Surrogate-model predictions for real and hypothetical materials (not first-principles results).

* Mn2CdSiTeS3 (Cm): ML-DFT-r2SCAN formation energy with spin-orbit coupling -0.68 eV/atom
* RbSc3Ta2W2O16 (P2/c, #13): ML-DFT-r2SCAN volume 13.1 Å³ per atom
* LaNiSb2Pt (Fdd2, #43): ML-DFT-r2SCAN states at the Fermi level 0.379 per eV per atom
* MgBeSe2 (I-42d, #122), point defect V_Se: ML-DFT-HSE06 (remark: further charges may be stable) transition level below conduction band (+1/0) 1.57 eV
* La8Zr (I4/mmm, #139): ML-DFT-r2SCAN interband ε2 (3 eV) 8.6
* Cs2KCrH6 (Fm-3m): ML-r²SCAN shifted to the HSE06 gap direct absorption at 589 nm 0.0 per μm
* Tl6SeBr4 (P4/mnc): ML-r²SCAN+rVV10 and r²SCAN hole polaron mass 0.45 m_e
* Ga3Al2 (P-1): ML-DFT-r2SCAN mean interband ε2 from 800 to 2500 nm 89.0